Machine-learning estimates for materials that may not exist:

With ML-r2SCAN, we obtain for CaRhPd (Imma) a C33 of 181 GPa.

Calculations on the CaO (001)–Ce (111) interface with ML-r²SCAN+rVV10 (remark: this method failed a lab check) yield a Young contact angle θ_Y of 111 °.

With ML-r2SCAN, we obtain for CdHf4(AsO4)6 (P21/c) a total magnetic moment per atom of 0.00 μB per atom.

Calculations on AgMn2F8 (C2/c) with ML-r²SCAN shifted to the HSE06 gap yield a c-axis refractive index at 589 nm of 2.2.

With ML-r²SCAN+rVV10, we obtain for Pt2VAs2 (Pnma) a spontaneous magnetization of 0.00 T.

With ML-r2SCAN, we obtain for Ru3Al2Ge4 (Cmcm) a spontaneous magnetization of 0.02 T.

With ML-r2SCAN, we obtain for Yb3Si6N11 (P4bm) a m* (hole polaron) of 4 m0.

Calculations on LaCu5ScP2 (P4/mmm) with ML-r2SCAN yield a C44 of 61 GPa.

Calculations on VMn2Ir (P-6m2) with ML-r2SCAN yield an absorption cross section per unit volume of a small sphere in water from 700 to 1350 nm of 3.8 μm²/μm³.

Calculations on Ta4InTiC2 (P-6m2) with ML-r2SCAN yield a hyperbolic bandwidth of 0.00 eV.

With ML-r2SCAN, we obtain for Mg5Zn5Ni6Ir4 (P4/mmm) a spin polarization at the Fermi level of -10 %.

Calculations on AgPdF4 (P21/c) with ML-r2SCAN yield a vibrational free energy F_vib at T = 100 K of 38 meV atom⁻¹.

Calculations on a Sn-on-As substitution in Zn2Si2PAs3 (C2) (at the allowed chemical potentials that minimize its formation energy) with ML-r²SCAN with HSE06 band edges (remark: further charges may be stable) yield an E_f(q = -1, E_F = E_VBM) of 2.3 eV.

Calculations on U3Nb2Mn (P4/mmm) with ML-r2SCAN yield an ω_p,max of 4.4 eV.

Calculations on La2AgPdN (P4/mmm) with ML-r2SCAN yield a C66 of 25 GPa.

Calculations on K5Th2Te5Se2 (Pnma) with ML-r²SCAN and r²SCAN+rVV10 yield a birefringence δ of 0.36.